* BeAl2Te4 (I-4): ML-r²SCAN compression modulus 38 GPa
* amorphous Si–Mg–O–N (34.5 at.% Si, 4.7 at.% Mg, 34.6 at.% O and 26.1 at.% N): ML-r2SCAN+rVV10 (remark: a learned potential made the glass) formation energy -2.1 eV per atom
* RbSrPO₄ (#62), neutral vacancy on the O sublattice, under oxygen-rich conditions: ML-r2SCAN+rVV10 ΔEf 5.3 eV
* PbBi₂S₄(001) with an Al(100) overlayer: ML-r2SCAN+rVV10 with HSE06 band edges (remark: this method failed a lab check) n-type barrier height -0.4 eV
* Hg0.4375Zn0.0625Cd0.5Te/InSb on In0.5625Al0.4375Sb(001): ML-HSE06 with spin–orbit coupling (remark: this method failed a lab check) valence-band offset (Hg₀.₄₃₇₅Zn₀.₀₆₂₅Cd₀.₅Te minus InSb) -0.4 eV
* Ba4La2Nb3Fe3Co2Cu (P4/mmm): ML-r²SCAN estimated bandgap energy 0.0 eV
* La₄GaFeGe₂Te₃ (#10): ML-r2SCAN+rVV10 estimated bandgap energy 0.0 eV
* diamond(001)/YAu interface: ML-r²SCAN interfacial energy 3.2 J/m²
* Zn5Se4S (R3m), Tm on Zn's site: ML-r2SCAN with HSE06 band edges (remark: further charges may be stable; 4f levels left out) (0/1+) thermodynamic transition level above the valence band edge 2.4 eV
* SrPdP (#129): ML-r2SCAN+rVV10 plasma frequency 3.9 eV
* In₀.₈₇₅Ga₀.₁₂₅As₀.₈₁₂₅P₀.₁₈₇₅/GaSb₀.₇₅As₀.₂₅ heterostructure grown on In₀.₉₃₇₅Ga₀.₀₆₂₅As(110): ML-HSE06 with spin–orbit coupling (remark: this method failed a lab check) valence-band offset (In₀.₈₇₅Ga₀.₁₂₅As₀.₈₁₂₅P₀.₁₈₇₅ minus GaAs₀.₂₅Sb₀.₇₅) -0.6 eV
* (011)-oriented KTl₂ZnF₅ surface (#71), from the bulk band edges: ML-HSE06 ionization energy 6.3 eV
* ZrNCl monolayer/PtTe: ML-r2SCAN+rVV10 unrelaxed W_sep 0.2 J/m²
* amorphous Fe37B27In19Hf17 oxide: ML-r²SCAN (remark: a learned potential made the glass) total dielectric constant (electronic + ionic) 13
* amorphous Ti53Bi40Nb7 oxide: ML-r2SCAN+rVV10 (remark: a learned potential made the glass) density 6.3 g/cm³
* FeCoB glass (atomic ratio Fe:Co:B = 58:19:23): ML-r²SCAN (remark: a learned potential made the glass; the modulus is about 15% above a fully relaxed glass's) Young's modulus 185 GPa
* 3C-SiC(001)/TaB₂ interface: ML-r2SCAN with HSE06 band edges (remark: this method failed a lab check) n-type barrier height 0.5 eV
* La₃Nb₄AsC₄O₉ (#1): ML-PBEsol estimated bandgap energy 0.0 eV
* Rb₃TlPr₄Te₈ (#166): ML-r2SCAN+rVV10 formation energy from the elements -1.6 eV per atom
* SnSeO₄·H₂O (#15): ML-r2SCAN+U mh* 2.6 m_e
* PbSnO₃/Sr₀.₅Ca₀.₅Sn₀.₂₅Ti₀.₇₅O₃ heterostructure grown on LSAT(001): an ML model of a dielectric-dependent hybrid with spin–orbit coupling (remark: this method failed a lab check) valence-band offset (PbSnO₃ minus Sr₀.₅Ca₀.₅Sn₀.₂₅Ti₀.₇₅O₃) 0.8 eV
* Cmc21 BaZnF4(010) on F-43m GaAs(110): ML-r2SCAN+rVV10 with HSE06 band edges valence-band offset (BaZnF₄ minus GaAs) -5.3 eV
* Mg₄Pd₃Al (#25): ML-r²SCAN plasma frequency 5.8 eV
* AgTaO₃/Na₀.₅K₀.₅NbO₃ heterostructure grown on LaAl₀.₇₅Sc₀.₂₅O₃(001): an ML model of a dielectric-dependent hybrid with spin–orbit coupling (remark: this method failed a lab check) valence-band offset (AgTaO₃ minus K₀.₅Na₀.₅NbO₃) 0.7 eV
* NbVO5 (Pnma): ML-HSE06 estimated bandgap energy 3.3 eV
* Hf₂InSe (#63), neutral vacancy on the In sublattice, under indium-rich conditions: ML-r²SCAN ΔEf 2.0 eV
* La2(CN2)3 (R-3c): ML-r²SCAN rigidity modulus 14 GPa
* amorphous Mg₀.₈Ga₀.₂O₁.₁/4H-SiC interface: ML-r2SCAN with hybrid band edges (remark: a learned potential made the glass; this method failed a lab check) conduction band offset (barrier for electrons) -0.4 eV
* SrAu₂O₄ (#88), Gd on the Sr site: ML-HSE06 (remark: further charges may be stable; 4f levels left out) (0/1+) thermodynamic transition level above the valence band edge 2.7 eV
* amorphous GeAsS (atomic ratio Ge:As:S = 33:11:56): ML-r2SCAN+D3 (remark: a learned potential made the glass) estimated band gap excluding tail states 2.0 eV
* Ga₂AsP(001)/TiSe interface: ML-r²SCAN interfacial energy 0.7 J/m²
* Li₂ZnSnTe₂S₂ (#5): ML-r2SCAN+rVV10 κL (avg., isotopically pure, 300 K, r2SCAN-BTE) 5 W/(m·K)